Estimated by a model fitted to DFT

TiS$_{2}$(0001) (P$\bar{3}$m1)/Sr$_{2}$NI(0001) (R$\bar{3}$m)
functional: ML-r2SCAN+rVV10
work of separation per unit area: 0.15 J/m^2

Na(111) (Im$\bar{3}$m)/La(111) (Fm$\bar{3}$m)
functional: ML-r2SCAN+rVV10
work of separation per unit area: 0.83 J/m^2